Rough figures, taken from calculations and perturbed at random

α-Al2O3 (space group R-3c), vacancy of O next to a vacancy of O | approximate HSE (remark: v_O–v_O(-4) may not be converged; the host may rearrange around v_O–v_O(-4)) | binding energy (positive if they attract) (v_O(-2) + v_O(-2) → v_O–v_O(-4)) 1.35 eV
monoclinic HfO$_2$ (space group P2$_1$/c, no. 14), Cu$_{i}$-Al$_{Hf}$ complex | approximate HSE | binding energy (positive if they attract) (Al_Hf(-1) + Cu_i(-1) → Al_Hf–Cu_i(-2)) 0.46 eV
4H-SiC, Ti$_{Si}$-Mg$_{Si}$ complex | approximate HSE | binding energy (positive if they attract) (Mg_Si(+1) + Ti_Si(0) → Mg_Si–Ti_Si(+1)) -0.19 eV
monoclinic ZrO$_2$ (space group P2$_1$/c, no. 14), Sc$_{Zr}$-La$_{Zr}$ complex | approximate HSE | binding energy (positive if they attract) (La_Zr(-1) + Sc_Zr(-1) → La_Zr–Sc_Zr(-2)) -0.17 eV
monoclinic ZnGaInO$_4$ (space group P2/m, no. 10), N$_{O}$-N$_{O}$ complex, chemically ordered alloy | approximate HSE | binding energy (positive if they attract) (N_O(0) + N_O(+1) → N_O–N_O(+1)) 1.69 eV
alpha-quartz GeO$_2$ (space group P3$_1$21, no. 152), Si$_{Ge}$-Hf$_{Ge}$ complex | approximate HSE | binding energy (positive if they attract) (Hf_Ge(+1) + Si_Ge(0) → Hf_Ge–Si_Ge(+1)) -0.46 eV
hexagonal BN, N$_{B}$-N$_{B}$ complex | approximate HSE | binding energy (positive if they attract) (N_B(0) + N_B(0) → N_B–N_B(0)) -0.26 eV
zircon-type HfSiO$_4$, Ti$_{Hf}$-F$_{O}$ complex | approximate HSE | binding energy (positive if they attract) (F_O(0) + Ti_Hf(-1) → F_O–Ti_Hf(-1)) 1.03 eV